Estimates, from a fitted model

Na₂Zn₂GeO₅ (RT): ML-estimated rigidity = 33 GPa
Quick answer: monoclinic Sr₄Ti₅Ge₄O₂₂ (C2/m) has a room-temperature ML-estimated E_g of 3.5 eV.
Among its properties, KHo2Ag3S5 has an ML-estimated band gap of 0.74 eV.
This thesis concerns SbTeCl, which has an ML-estimated band gap of 1.57 eV.